# Machine-learning estimates for possibly hypothetical materials

ML-r2SCAN+rVV10 run on a-ZrO2–La2O3–Ta2O5 (88.9 mol% ZrO2, 9.4 mol% La2O3, 1.7 mol% Ta2O5) (remark: a learned potential made the glass) finished: Young's modulus = 125 GPa
ML-r2SCAN meta-GGA run on V5W5Se18 (space group No. 190) finished: estimated band gap = 0.00 eV
ML-r2SCAN meta-GGA run on Mo (space group Im-3m), dilute Ti solute finished: heat of solution from its element = -0.98 eV
ML-r2SCAN meta-GGA run on Li dissolved in Au at 600 K finished: free energy of segregation to grain boundaries = -0.08 eV
ML-r2SCAN meta-GGA run on DyPdSb2 (space group P4/nmm), (001) surface finished: surface energy = 0.77 J/m²
ML-r2SCAN+rVV10 run on a-(SnO2)0.519(WO3)0.232(Al2O3)0.105(ZnO)0.144 (remark: a learned potential made the glass) finished: Young's modulus = 103 GPa
an ML model of a dielectric-dependent hybrid + spin-orbit coupling run on PbTiO3/Ba0.5Sr0.5TiO3 heterojunction, pseudomorphic on KNbO3(001) (remark: this method failed a lab check) finished: hole barrier from the first layer into the second = 0.83 eV
ML-RPBE run on Mg3Ru2Ga3 (space group No. 189), (10-10) face finished: adsorption energy of C by RPBE = 2.73 eV
ML-r2SCAN with HSE06's shift run on a-Ge43Sb19Te28S10 (at.%) (remark: a learned potential made the glass; this method failed a lab check) finished: estimated Tauc gap = 0.36 eV
ML-HSE06 hybrid DFT run on CsLi4Sc3Sb2S10 (space group C2/m) finished: estimated band gap = 2.34 eV
ML-r2SCAN with HSE06's shift run on a-(Al2O3)0.538(SiO2)0.415(TiO2)0.046 (remark: a learned potential made the glass; this method failed a lab check) finished: estimated Tauc gap = 4.56 eV
ML-r2SCAN+rVV10 run on CaFe2O4-type SrY2O4(100) covered by 3C-Ag(110) (remark: this method failed a lab check) finished: work of separation = 0.82 J/m²
ML-r2SCAN+rVV10 run on Cs2Y5Te4AsS6 (space group No. 119), calculated at 300 K finished: isotopically pure lattice thermal conductivity = 1.59 W/(m K)
ML-r2SCAN+rVV10 with HSE06 band edges run on RbAgSe4 (space group No. 19), C substitutional on Se (remark: further charges may be stable) finished: transition level above valence band (0/-1) = 1.55 eV
ML-r2SCAN with HSE06 band edges run on ZnO(0001) contacted by Zr3Ir (remark: this method failed a lab check) finished: electron barrier = -0.34 eV
ML-r2SCAN meta-GGA run on PtCoIr2 (space group P4/mmm) finished: shear modulus = 156 GPa